Estimated by a model fitted to DFT

Cmcm TiSi2(010) on Pm-3m MgAu(100); estimated r2SCAN+rVV10; work of separation 2.32 J/m²
fcc Cu (100) deposited on orthorhombic antiperovskite Sr₃SiO (010); estimated r2SCAN+rVV10 (remark: this method failed a lab check: work of separation); work of separation 1.25 J/m²